Neural-network predictions for possibly hypothetical materials (not simulated directly)

According to ML-r2SCAN, La6PdZn (I4/mmm) has a shear modulus of 17.8 GPa. According to ML-r²SCAN+rVV10, 2L-GePS₃ (remark: this method failed a lab check) has a work of separation W_sep of 0.248 J/m2. According to ML-r2SCAN, monoclinic I3 Lu3 Na2 O12 Te4 (P2/c, no. 13) has a shear modulus of 20.0 GPa. According to ML-r2SCAN, LaPt2Ge2 (C2/m) has an intraband plasma frequency of 4.39 eV. At the ML-r2SCAN level, the tetragonal Cs2 Cu1 I5 Pd1 (101) surface (P4/mmm, no. 123) shows an ionization energy of 4.88 eV. At the ML-r2SCAN level, monoclinic As4 Li8 Ni3 Pd7 (C2/m, no. 12) shows an electrical resistivity at 300 K of 29.4 micro-ohm cm. At the ML-r2SCAN level, monoclinic Ba1 Cu1 O6 Se2 (P2₁/c, no. 14) shows an electron effective mass m* of 23.9 m₀. At the ML-r²SCAN with HSE06's shift level, amorphous boron tungsten indium oxide (B₀.₅₉W₀.₂₇In₀.₁₄O₁.₉₀₅) (remark: a learned potential made the glass; this method failed a lab check) shows a predicted Tauc gap energy ET of 4.45 eV.